compound, space group, method, formation enthalpy [eV atom⁻¹]
Ir3CrCs12F28, "Immm, #71", ML-r2SCAN meta-GGA, -2.65